Estimated by a model fitted to DFT

Within ML-HSE06, La on the C sublattice paired with an extra F atom between lattice sites at nearest-neighbour distance in 4H-SiC is found to have a binding energy in the neutral charge state of 3.37 eV. Within estimated HSE06, Te in place of one O atom beside Sn substituting for Hf in monoclinic HfO2 [P21/c] is found to have an energy gain upon Sn_Hf(-2) + Te_O(0) → Sn_Hf–Te_O(-2) of 0.81 eV.